Estimated by a model fitted to DFT

compound; symmetry; case; theory; result
La2O3; P-3m1; gallium migration by the vacancy mechanism, hexagonal, on O's site, paired with a vacancy of O, charge +1; surrogate r2SCAN; rate-limiting migration barrier 2.24 eV
diamond; -; F_C–V_C complex in charge state -1; surrogate r2SCAN; kinetic barrier to long-range diffusion 5.44 eV
Nb; Im-3m; Zn_Nb-V_Nb pair, bcc; ML-predicted r2SCAN; kinetic barrier to long-range diffusion 0.97 eV
Y3Al5O12; Ia-3d; migration of interstitial W, garnet, charge +6; estimated r2SCAN; diffusion barrier 1.83 eV
YOF; R-3m; mobile interstitial As [-1], rhombohedral; estimated r2SCAN; migration barrier 1.18 eV
zinc-blende InP; -; Cu_i in the +2 charge state; ML-r2SCAN; migration energy 0.7 eV
cuprite Cu2O; -; Br_int in the +1 charge state; ML-r2SCAN; migration barrier 0.69 eV
ZrO2; -; Mo(i), q = 0, monoclinic; estimated HSE06; migration barrier 2.54 eV